A fitted model's guesses for real and hypothetical materials:

[ML-DD-RSH-CAM] Ge3P4 (P-43m, no. 215), phosphorus vacancy (V_{P}) (remark: further charges may be stable): charge-state transition level (−1/0) under the CBM = 0.38 eV
[ML-r2SCAN+rVV10] melt-quenched amorphous Ta-Ti-Si-O (cation ratio Ta:Ti:Si = 77:13:10) (remark: a learned potential made the glass): mean coordination of the cations = 5.40